Ga2SbTe3 [Immm, orthorhombic] | ML-r2SCAN | vibrational free energy (298 K) -68 meV/atom